Approximate values: calculated results with some random noise added.

In approximate r²SCAN (VASP, relaxed, spin orbit: False), the change in electron Schottky barrier height associated with substitutional B on Si site 4 (1 Hf and 4 Si neighbors) in layer 2 of the a-Hf0.50Si0.50/Si interface (sample 1) is 0.3 eV.
Entry for substitutional In on Si site 2 (1 Ti and 4 Si neighbors) in layer 2 of the a-Ti0.50Si0.50/Si interface (sample 26): approximate r²SCAN (VASP, relaxed, spin orbit: False) change in electron Schottky barrier height = about 0.06 eV.
For Ga for Si in plane 3 (site 4, with 4 Si as neighbours) at a contact of amorphous Ti0.50Si0.50 on Si, sample 14, we find the approximate r²SCAN (VASP, relaxed) change in electron Schottky barrier height to be 0.2 eV.
Within the approximate r²SCAN (Ansatz, unrelaxed, cells: 4) approximation, the change in electron Schottky barrier height for P for Si in plane 1 (site 1, with 4 Si as neighbours) at a contact of amorphous Ti0.33Si0.67 on Si, sample 3 takes the value about -0.30 eV.
Approximate HSE06 + spin-orbit coupling | P for Si in plane 1 (site 1, with 4 Si as neighbours) at a contact of amorphous Ti0.33Si0.67 on Si, sample 3 | change in electron Schottky barrier height | -0.3 eV
For sample 3 of the interface between amorphous Ti0.33(Si,Ge)0.67 and the underlying Si0.5Ge0.5 with Sn-for-Ge substitution in the film (site 5, adjacent to 3 Ti and 2 Si), the change in electron Schottky barrier height expected from approximate r²SCAN (VASP, relaxed) is about -0.09 eV.
